the CoAl(110)–matlockite-type LaOCl(001) interface was studied in ML-r2SCAN+rVV10 (remark: this method failed a lab check), where its work of separation equals 0.35 J/m².